U2In2Cu2Ni4MoPd [No. 115]; ML-r2SCAN meta-GGA; interband contribution to ε_2 at 0.5 eV 83